Properties predicted by machine learning for known or invented materials (not simulated directly).

| Crystal | Space group | Method | ΔHf [eV/atom] |
|---|---|---|---|
| tetragonal CCrMnTi | No. 129 | ML-r2SCAN+rVV10 | -0.3 |
| hexagonal Al5AuLaY2 | No. 174 | ML-r2SCAN meta-GGA | -0.6 |